ML estimates (not calculations).

- trigonal RuNb2S4 (P-3m1, trigonal): ML-r2SCAN+rVV10 ratio of bulk to shear moduli (K/G) 1.70
- monoclinic Rb3Ba2PaBSe7 (C2, monoclinic): ML-r2SCAN+rVV10 estimated minimum direct band gap 0.90 eV
- monoclinic MgAl2TeS6 (C2/c, monoclinic): ML-r2SCAN electron effective mass m_n* (density of states) 2.30 mₑ
- cubic HfRu7 (Fm-3m, cubic): ML-r2SCAN C11 446 GPa
- YZr2VSi2 (R3): ML-r2SCAN Young's modulus 161 GPa
- rhombohedral Cd3Sb2PtS7 (R-3m, rhombohedral): ML-rev-vdW-DF2 estimated minimum direct band gap 0.58 eV
- rhombohedral Cs7PbGd2B15O30 (R32, rhombohedral): ML-r2SCAN shifted to the HSE06 gap optical absorption edge at 10 μm⁻¹ (direct transitions only) 6.66 eV
- orthorhombic Tb3InSe6 (Pnnm, orthorhombic), at a temperature of 300 K: ML-r2SCAN median heat-carrier lifetime 5.8 ps
- MgCdSe2 (I-42d): ML-r2SCAN+rVV10 and r2SCAN maximum shear piezoelectric charge constant 10.0 pC/N
- Cs4Y3InPb4Br24 (P312): ML-r2SCAN and r2SCAN+rVV10 ε_ionic 4.45
- triclinic NpP2INO10 (P1, triclinic): ML-r2SCAN electron effective mass m_n* (density of states) 15.3 mₑ
- triclinic C7H6Cl2Al3S (P-1, triclinic): ML-r2SCAN+rVV10 Debye sound velocity v_D 2.42 km s⁻¹